Machine-learning estimates for materials that may not exist

tetragonal SbNpTe (P4/nmm, #129)
functional: ML-r2SCAN+rVV10
resistivity times mean free path: 41 ×10⁻¹⁶ Ω m²

orthorhombic Bi3In (Pmm2, #25)
functional: ML-r2SCAN+rVV10
resistivity times mean free path: 20 ×10⁻¹⁶ Ω m²

hexagonal Al4AgC3 (P6_3/mmc, #194)
functional: ML-r2SCAN
resistivity times mean free path: 26 ×10⁻¹⁶ Ω m²

monoclinic Zn3Pt2Zr2 (C2/m, #12)
functional: ML-r2SCAN
resistivity times mean free path: 17 ×10⁻¹⁶ Ω m²